Estimates for ideal, clean interfaces

At the ML-r²SCAN+rVV10 level, tetragonal YSi$_{2}$(001) on top of Rh$_{2}$P(111) shows a work of separation per unit area of 2.9 J/m^2.
According to ML-r²SCAN+rVV10, IrO$_{2}$(110) on top of Ru(10$\bar{1}$0) has a work of separation per unit area of 3.1 J/m^2.